# Output of a DFT surrogate for materials that may not exist

We ran ML-r2SCAN on amorphous SiO2/HfO2 with an oxide layer of 50% Ce and 50% Sn (remark: a learned potential made the glass; this method failed a lab check; the HfO2 is largely crystalline) and found that its ΔVT is -0.31 V.
When an amorphous SiO2/HfO2 stack with an oxide layer whose cations are 75% calcium and 25% germanium is calculated with ML-r2SCAN (remark: a learned potential made the glass; this method failed a lab check; the HfO2 is largely crystalline), the ΔVT is -0.69 V.
When an amorphous SiO2/HfO2 stack with an oxide layer whose cations are 50% calcium and 50% vanadium is calculated with ML-r2SCAN (remark: a learned potential made the glass; this method failed a lab check; the HfO2 is largely crystalline), the ΔVT is -0.46 V.
When an amorphous SiO2/HfO2 stack with an oxide layer whose cations are 75% tin and 25% beryllium is calculated with ML-r2SCAN (remark: a learned potential made the glass; this method failed a lab check; the HfO2 is largely crystalline), the ΔVT is 0.00 V.
When an amorphous SiO2/HfO2 stack with an oxide layer whose cations are 75% cerium and 25% promethium is calculated with ML-r2SCAN (remark: a learned potential made the glass; this method failed a lab check; the HfO2 is largely crystalline), the ΔVT is -0.49 V.
When an amorphous SiO2/HfO2 stack with an oxide layer whose cations are 75% thorium and 25% barium is calculated with ML-r2SCAN (remark: a learned potential made the glass; this method failed a lab check; the HfO2 is largely crystalline), the ΔVT is -0.71 V.
When amorphous SiO2/HfO2 with a mixed-oxide dipole layer (50% B, 50% Ca, 10.9×10¹⁴ cations/cm²) is calculated with ML-r2SCAN (remark: a learned potential made the glass; this method failed a lab check; the HfO2 is largely crystalline), the ΔVT is -0.60 V.
We ran ML-r2SCAN on a-SiO2/SmO_x/a-HfO2 (remark: a learned potential made the glass; this method failed a lab check; the HfO2 is largely crystalline) and found that its ΔVT is -0.49 V.
When an amorphous SiO2/HfO2 stack with an oxide layer whose cations are 75% germanium and 25% molybdenum is calculated with ML-r2SCAN (remark: a learned potential made the glass; this method failed a lab check; the HfO2 is largely crystalline), the ΔVT is -0.15 V.
When an amorphous SiO2/HfO2 stack with an oxide layer whose cations are 75% rubidium and 25% zirconium is calculated with ML-r2SCAN (remark: a learned potential made the glass; this method failed a lab check; the HfO2 is largely crystalline), the ΔVT is -1.63 V.
When amorphous SiO2/HfO2 with a mixed-oxide dipole layer (50% Ce, 50% La, 3.6×10¹⁴ cations/cm²) is calculated with ML-r2SCAN (remark: a learned potential made the glass; this method failed a lab check; the HfO2 is largely crystalline), the ΔVT is -0.54 V.
When amorphous SiO2/HfO2 with an oxide layer of 75% Sc and 25% Pr is calculated with ML-r2SCAN (remark: a learned potential made the glass; this method failed a lab check; the HfO2 is largely crystalline), the ΔVT is -0.27 V.
We ran ML-r2SCAN on amorphous SiO2/HfO2 with an oxide layer of 75% Th and 25% Y (remark: a learned potential made the glass; this method failed a lab check; the HfO2 is largely crystalline) and found that its ΔVT is -0.38 V.
When an amorphous SiO2/HfO2 stack with an oxide layer whose cations are 75% vanadium and 25% barium is calculated with ML-r2SCAN (remark: a learned potential made the glass; this method failed a lab check; the HfO2 is largely crystalline), the ΔVT is -0.59 V.
We ran ML-r2SCAN on an amorphous SiO2/HfO2 stack with an oxide layer whose cations are 75% holmium and 25% dysprosium (remark: a learned potential made the glass; this method failed a lab check; the HfO2 is largely crystalline) and found that its ΔVT is -0.35 V.
We ran ML-r2SCAN on an amorphous SiO2/HfO2 stack with an oxide layer whose cations are 50% lanthanum and 50% titanium (remark: a learned potential made the glass; this method failed a lab check; the HfO2 is largely crystalline) and found that its ΔVT is -0.35 V.
We ran ML-r2SCAN on amorphous SiO2/HfO2 with an oxide layer of 75% Ce and 25% Ca (remark: a learned potential made the glass; this method failed a lab check; the HfO2 is largely crystalline) and found that its ΔVT is -0.55 V.
When an amorphous SiO2/HfO2 stack with an oxide layer whose cations are 75% actinium and 25% niobium is calculated with ML-r2SCAN (remark: a learned potential made the glass; this method failed a lab check; the HfO2 is largely crystalline), the ΔVT is -0.50 V.
When an amorphous SiO2/HfO2 stack with an oxide layer whose cations are 50% germanium and 50% tin is calculated with ML-r2SCAN (remark: a learned potential made the glass; this method failed a lab check; the HfO2 is largely crystalline), the ΔVT is -0.06 V.
When an amorphous SiO2/HfO2 stack with an oxide layer whose cations are 75% lutetium and 25% sodium is calculated with ML-r2SCAN (remark: a learned potential made the glass; this method failed a lab check; the HfO2 is largely crystalline), the ΔVT is -0.69 V.
When amorphous SiO2/HfO2 with an oxide layer of 50% Ta and 50% Y is calculated with ML-r2SCAN (remark: a learned potential made the glass; this method failed a lab check; the HfO2 is largely crystalline), the ΔVT is -0.19 V.
When amorphous SiO2/HfO2 with an oxide layer of 75% W and 25% Li is calculated with ML-r2SCAN (remark: a learned potential made the glass; this method failed a lab check; the HfO2 is largely crystalline), the ΔVT is -0.49 V.
When amorphous SiO2/HfO2 with an oxide layer of 75% Y and 25% In is calculated with ML-r2SCAN (remark: a learned potential made the glass; this method failed a lab check; the HfO2 is largely crystalline), the ΔVT is -0.33 V.
When an amorphous SiO2/HfO2 stack with an oxide layer whose cations are 75% aluminum and 25% mercury is calculated with ML-r2SCAN (remark: a learned potential made the glass; this method failed a lab check; the HfO2 is largely crystalline), the ΔVT is -0.34 V.